Machine-learning estimates for real and hypothetical materials:

When neutral Va_{O} in SrGd₄O₇ (P1̄, no. 2) (O-rich limit) is calculated with ML-DFT-r2SCAN, the change of net moment is 0.00 μB. We ran ML-DFT-r2SCAN on Sr₂Zn₂Ga (Fdd2, no. 43) and found that its interband ε2 (1 eV) is 38.0. When CdMnO₂ (I4̄2d, no. 122) is calculated with ML-r2SCAN+U, the density is 5.61 g/cm³. We ran ML-DFT-HSE06 on the ZnPtF₆ (0001) surface (R3̄, no. 148) (from the bulk band edges) and found that its electron affinity is 6.80 eV. When Mg2ZnAg (Cm) is calculated with ML-DFT-r2SCAN, the resistivity times mean free path is 11.7 ×10⁻¹⁶ Ω m². When TaRhSi (F4̄3m, no. 216) is calculated with ML-DFT-r2SCAN, the highest longitudinal phonon frequency at gamma is 354 cm-1. We ran ML-DFT-r2SCAN on NaHg (Cmcm) and found that its elastic constant (C13) is 15 GPa. We ran ML-r2SCAN+U on NaCrF₄ (P6̄2m, no. 189) and found that its electron mass (in the ab plane) is 6.5 m_e. We ran ML-HSE06 + SOC on Si0.875Ge0.125/Si0.34375Ge0.5625Sn0.09375 on Si0.95Ge0.05(110) and found that its predicted second layer's gap is 0.340 eV. When Rh₂AlZn (C2/m, no. 12) is calculated with ML-DFT-r2SCAN, the absorption of a small sphere in water (700 to 1350 nm) is 7.28 μm²/μm³. When the RbFe₂Se₃ (130) surface (Cmcm, no. 63) (from the bulk band edges) is calculated with ML-r2SCAN+rVV10, the electron affinity is 3.79 eV. We ran ML-DFT-r2SCAN on KCe₄Mg₁₄Re₁₆As₄ (P4/mmm, no. 123) and found that its states at Fermi level is 0.479 per eV per atom.